A fitted model's guesses for possibly hypothetical materials (not calculations)

Within ML-r2SCAN+rVV10, MgPdAs in P3m1, no. 156 is found to have a shear modulus of 27 GPa.
MnHf₃Te₈ in R3̄m, no. 166 was studied in ML-r2SCAN+rVV10, where its shear modulus equals 14 GPa.
Ce₂PbAt₂ in P3̄m1, no. 164 was studied in ML-r2SCAN+rVV10, where its shear modulus equals 12 GPa.
InAlO₂F₂ in C2/c, no. 15 was studied in ML-r²SCAN, where its shear modulus equals 67 GPa.
strontium thorate in Imma, no. 74 was studied in ML-r²SCAN, where its shear modulus equals 50 GPa.
Within ML-r2SCAN+rVV10, Mg₂InLa₃Te₄Se₄ in P2, no. 3 is found to have a shear modulus of 24 GPa.
V₂Ga₂Al₇ in C2/m, no. 12 was studied in ML-r²SCAN, where its shear modulus equals 68 GPa.
Within ML-r2SCAN+U, Na₂MnGeF₆ in R3, no. 146 is found to have a shear modulus of 14 GPa.
CuIn2SnO6 in R3 was studied in ML-r2SCAN+U, where its shear modulus equals 61 GPa.
Na2Hf6Ag3Te6 in P-31m was studied in ML-r2SCAN+rVV10, where its shear modulus equals 25 GPa.
Within ML-r²SCAN, VNi₂Ca₉ in P4/mmm, no. 123 is found to have a shear modulus of 14 GPa.
Ca₂CuAuN₂ in Pbam, no. 55 was studied in ML-r²SCAN, where its shear modulus equals 49 GPa.
NaY(IO₃)₄ in Cc, no. 9 was studied in ML-r2SCAN+rVV10, where its shear modulus equals 25 GPa.
La₃NbO₆ in Cmc2₁, no. 36 was studied in ML-r2SCAN+U, where its shear modulus equals 42 GPa.
Within ML-r²SCAN, Ca₃RhAl in Pmmn, no. 59 is found to have a shear modulus of 15 GPa.
Within ML-r²SCAN, Hf₉Cd₄As in I4/m, no. 87 is found to have a shear modulus of 44 GPa.